Estimates, from a fitted model

# ML-estimated conduction-band effective mass [m₀]; ML-estimated characteristic Debye temperature [kelvin]; ML-estimated ΔH_f [eV atom⁻¹]; ML-estimated bulk modulus [gigapascals]; ML-estimated bandgap [eV]
molybdenum tetrabromide (MoBr4) 3.79 139 -0.68 14 1.10
Pb0.99Eu0.01Te 0.055 168 -0.38 41 0.33
potassium cerium antimonide (K3CeSb2) 1.31 176 -0.78 21 1.01
cesium copper mercury selenide (Cs2Cu3HgSe5) 0.317 155 -0.59 27 0.97
indium copper selenide (In1.95Cu0.02Se2.98) 0.156 181 -0.61 32 1.61
Si0.05Ge0.95As 0.278 255 -0.09 39 0.92
Ag0.9K0.1Cl 0.400 146 -0.78 35 2.96
Cs2Hg3Te7Ga2 0.204 125 -0.55 18 1.42